These calculated values have been blurred a little, so none is exact

anatase TiO2, complex of N replacing an O atom and a vacancy on the O site
functional: approximate HSE06
remark: N_O–v_O(+1) is lower with its parts further apart; a level of N_O–v_O may be missing
binding energy for all-neutral constituents: 1.7 eV

diamond cubic Si, nearest-neighbour configuration of the Si_i defect and the S-on-Si substitution
functional: approximate HSE06
remark: S_Si–Si_i(0) has rearranged away from the named sites
binding energy (positive if they attract) (S_Si(0) + Si_i(0) → S_Si–Si_i(0)): 4.08 eV